Predictions of a model fitted to DFT for real and hypothetical materials (not calculations)

According to ML-HSE06+SOC, the InSb–AlGaSb (Al fraction 0.5) heterointerface grown on In$_{0.875}$Al$_{0.125}$As(001) (remark: this method failed a lab check) has a conduction-band edge of Al$_{0.5}$Ga$_{0.5}$Sb above that of InSb of 0.54 eV.

At the ML-HSE06+SOC level, AlP/Al0.25Ga0.75P on ZnS(001) (remark: this method failed a lab check) shows a conduction-band edge of Al$_{0.25}$Ga$_{0.75}$P above that of AlP of 0.47 eV.